Machine-learning estimates, not calculations

With ML-estimated r²SCAN+rVV10, we obtain for Fm-3m TiN(100) on R-3m CuCrO2(1-102) (remark: this method failed a lab check: work of separation) a work of separation of 2.12 J/m².

With ML-estimated r²SCAN+rVV10, we obtain for BaNb₄O₆(001) [P4/mmm] on top of Pt₂Si(101) [I4/mmm] a work of separation of 1.43 J/m².

Calculations on P63/mmc Ti3Al(10-10) on Fm-3m TiN(100) with ML-estimated r²SCAN+rVV10 yield a work of separation of 3.16 J/m².

Calculations on Sc₃InN(110) [Pm3̄m] on top of TmAu(110) [Pm3̄m] with ML-estimated r²SCAN+rVV10 yield a work of separation of 2.12 J/m².

Calculations on I4/mcm Mo2B(211) on P4mm PbTiO3(100) with ML-estimated r²SCAN+rVV10 (remark: this method failed a lab check: work of separation) yield a work of separation of 2.19 J/m².

With ML-estimated r²SCAN+rVV10, we obtain for MoP(0001) [P6̄m2] on top of LaB₆(111) [Pm3̄m] a work of separation of 3.6 J/m².

With ML-estimated r²SCAN+rVV10, we obtain for HfB₁₂(100) [Fm3̄m] on top of HfMo₂(100) [Fd3̄m] a work of separation of 6.43 J/m².

With ML-estimated r²SCAN+rVV10, we obtain for Pm-3m CsAu(110) on Fm-3m CaS(100) a work of separation of 0.47 J/m².